Estimates, from a fitted model

Columns: ML-estimated band-gap energy [electron volts]; ML-estimated formation energy [eV atom⁻¹]
Zn0.93Sr0.07S, 3.4, -1.11
Sr3Pr2WO9, 3.5, -3.19
In1.85Cu0.15Se2.65, 1.3, -0.60
Cs0.97Ag0.03Br, 6.5, -2.05
Al0.8Au0.2Cl3 (C2/m), 2.8, -1.50
Cu2AgSbO4, 1.1, -0.92
KYSe2, 3.3, -2.02
NaPrSe2, 2.8, -1.90